Surrogate-model predictions

beta-Si3N4 [P63/m], As on N's site next to interstitial Li by ML-predicted HSE06 -> binding energy (> 0 is attractive) for (As_N–Li_i)′ formed from As_N^× + Li_i′ 1.11 eV
3C-SiC [F-43m], nearest-neighbor O_C–Ag_Si pair by estimated HSE06 -> binding energy (> 0 is attractive) for (Ag_Si–O_C)′ formed from Ag_Si′′ + O_C^• 4.29 eV
cubic Y2O3, nearest-neighbor Cl_O–B_Y pair by ML-predicted HSE06 -> binding energy (> 0 is attractive) for (B_Y–Cl_O)^× formed from B_Y^× + Cl_O^× 1.86 eV
anatase TiO2 [I4_1/amd], nearest-neighbor Li_i–N_O pair by ML-HSE06 -> binding energy (> 0 is attractive) for (N_O–Li_i)^× formed from N_O′ + Li_i^• 0.09 eV